Hf3Sc8Ga6Fe2Pt3 in Ima2 by ML-r2SCAN meta-GGA => universal anisotropy index A^U 0.33
PuTlBa₂O₆ in I4/m by ML-r2SCAN meta-GGA => m*_DOS,h 5.9 m₀